| compound | space group | case | functional | remark | result |
|---|---|---|---|---|---|
| InTlHf2AsPSe12 | P-1 | - | ML-r²SCAN and r²SCAN+rVV10 | - | static dielectric constant ε0 14.2 |
| amorphous yttrium titanium zirconium oxide (Ti/(Y+Ti+Zr) = 0.18, Zr/(Y+Ti+Zr) = 0.18) | - | - | ML-r2SCAN meta-GGA | a learned potential made the glass | static dielectric constant 21.0 |
| (0001)-oriented GaMg2AsTe6 surface | P3m1 | - | ML-r²SCAN+rVV10 | - | surface energy σ 0.13 J m⁻² |
| AgGe2Cl8 | C2/m | - | ML-HSE06 hybrid DFT | - | estimated Eg 1.26 eV |
| amorphous SiCaON (30.6 at.% Si, 11.3 at.% Ca, 29 at.% O and 29 at.% N) | - | - | ML-r²SCAN with HSE06's shift | a learned potential made the glass; this method failed a lab check | estimated E_Tauc 5.09 eV |
| In0.6875Al0.3125P/In0.625Al0.375P0.6875Sb0.3125 on InP(110) | - | - | ML-HSE06 + spin-orbit coupling | this method failed a lab check | conduction band offset Ec(In0.625Al0.375P0.6875Sb0.3125) − Ec(In0.6875Al0.3125P) 0.17 eV |
| (10-10)-oriented SnPb3Zr5 surface | P63/mcm | - | ML-r2SCAN meta-GGA | - | surface energy σ 1.27 J m⁻² |
| amorphous Te-Nb-Se (42 at.% Nb and 14 at.% Se, balance Te) | - | - | ML-r²SCAN+rVV10 | a learned potential made the glass | Young modulus 43.9 GPa |
| Ag2YSbSe4 | P2/m | - | ML-r2SCAN meta-GGA | - | estimated Eg 0.24 eV |
| Ca3AsCl3 | Pm-3m | Li_Ca defect, in the growth environment that most promotes this defect | ML-r²SCAN+rVV10 with HSE06 band edges | further charges may be stable | formation energy with the Fermi level at midgap 0.55 eV |
| Sr18SiIr10O50 | R-3c | - | ML-HSE06 hybrid DFT | - | clamped-ion dielectric permittivity ε(∞) 5.14 |
| Al2Sr3N4 | I4/mcm | V_N defect | ML-DD-RSH-CAM | further charges may be stable | (0/-) acceptor level above the valence band 3.66 eV |
| Co5Ti3 | Cmmm | - | ML-r2SCAN meta-GGA | - | plasma frequency 3.15 eV |
| amorphous SiScON (20.7 at.% Si, 18.3 at.% Sc, 45.1 at.% O and 15.9 at.% N) | - | - | ML-r2SCAN meta-GGA | a learned potential made the glass | formation energy -2.73 eV per atom |
| Mn7Ga2V2 | C2/m | - | ML-r2SCAN meta-GGA | - | estimated Eg 0.00 eV |
| amorphous Ta59Hf41 oxynitride with 45% N | - | - | ML-r²SCAN+rVV10 | a learned potential made the glass | Young modulus 152 GPa |